# Values estimated by a neural network for real and hypothetical materials

ML-r2SCAN+rVV10 gives Fd-3m PrMg2(100) on Pnma TiB(101), fit 4 (remark: this method failed a lab check) an interface separation energy of 2.8 J m-2.
ML-HSE06+D3 predicts that Si2S [Cmcm] has a heat of formation of -0.3 eV atom⁻¹.
ML-r2SCAN+rVV10 predicts that the ZrBe2(10-11) surface [P6/mmm] has a surface energy per unit area of 2.1 J m-2.
ML-DFT (r2SCAN) predicts that amorphous Al0.63Y0.18B0.12Si0.07O0.9N0.42 (remark: a learned potential made the glass) has a DC dielectric constant of 10.
ML-r2SCAN+rVV10 with HSE06 band edges predicts that trigonal La2O3 (0001) covered by hexagonal Nb2AlC (0001) (remark: this method failed a lab check) has an n-type Schottky barrier of 1.1 eV.
ML-DFT (r2SCAN) predicts that the Th2AgZn3(20-25) surface [R-3m] has a surface energy per unit area of 1.3 J m-2.
ML-DFT (r2SCAN) predicts that the V15Sn(311) surface [Pm-3m] has a surface energy per unit area of 2.5 J m-2.
ML-r2SCAN+rVV10 with HSE06 band edges predicts that the point defect Ba(K) in K3OI [Pm-3m] (remark: further charges may be stable) has a (+/0) thermodynamic transition level above the valence band edge of 2.2 eV.
ML-DFT (r2SCAN) predicts that the CaPtAl2(010) surface [Cmcm] has a WF of 2.5 eV.
ML-r2SCAN+rVV10 gives AgLiCdSiTe4 [I-4] an effective mass of electrons of 0.3 m_0.
ML-HSE06 with spin–orbit coupling gives HgTe/Cd0.5Mg0.5S on CdTe(001) (remark: this method failed a lab check) a barrier height for electrons going from HgTe to Cd0.5Mg0.5S of 0.8 eV.
ML-DFT (r2SCAN) predicts that Li2AgRhCl6 [R3] has an effective mass of electrons of 2.6 m_0.
ML-DFT (r2SCAN) predicts that PdCo3Zn2 [Cmmm] has a modulus of rigidity of 62 GPa.
ML-DFT (r2SCAN) gives LiYBi2 [Cmcm] a heat of formation of -0.7 eV atom⁻¹.
ML-DFT (r2SCAN) predicts that Ca2OCl2 [C2/c] has a bulk modulus K of 44 GPa.
ML-r2SCAN+U gives Ca2TiWO6 [R-3] a hole effective mass m_h* of 2.5 m_0.
ML-r2SCAN+rVV10 predicts that MnH2S2 [C2/m] has a hole effective mass m_h* of 1.0 m_0.
ML-r2SCAN+rVV10 predicts that amorphous Sb62Te38 (remark: a learned potential made the glass) has a dens. of 6.0 g cm⁻³.
ML-r2SCAN+rVV10 predicts that Nb2AsSe2 [P63/mmc] has a bulk modulus K of 59 GPa.
ML-DFT (r2SCAN) gives Cr3GaCN [P-3m1] a modulus of rigidity of 113 GPa.
ML-r2SCAN+rVV10 gives amorphous ZnO-SnO2-Ga2O3-ZrO2 (molar ratio 40.4:25.8:12.4:21.3) (remark: a learned potential made the glass) an E of 116 GPa.
ML-r2SCAN with hybrid band edges predicts that amorphous Ho0.7Si0.3O1.41N0.16 on Si (remark: a learned potential made the glass; this method failed a lab check; 4f levels left out) has an electron barrier height of 1.9 eV.
ML-DFT (r2SCAN) predicts that KTlF2 [P42] has a hole effective mass m_h* of 1.4 m_0.
ML-DFT (r2SCAN) gives InTiSbO6 [P3m1] a hole effective mass m_h* of 4 m_0.